| Compound | Symmetry | Theory | Drude plasma frequency [eV] |
|---|---|---|---|
| ZnZr2Se4 | Fd-3m | ML-r2SCAN meta-GGA | 2.86 |
| tetragonal Zr2InZn | P4/mmm | ML-r2SCAN meta-GGA | 4.29 |
| EuMg2Cu9 | P63/mmc | ML-r2SCAN meta-GGA | 4.08 |
| orthorhombic SrLaY4Pt2 | Amm2 | ML-r2SCAN meta-GGA | 2.06 |
| Y3Pd2Sn4 | P-6 | ML-r2SCAN meta-GGA | 2.84 |
| SrNi4SbAs2 | P4/mmm | ML-r2SCAN meta-GGA | 4.40 |
| KSe3 | Cmcm | ML-r2SCAN+rVV10 | 4.08 |
| orthorhombic HfTi3SnSb2 | Pmmn | ML-r2SCAN meta-GGA | 2.41 |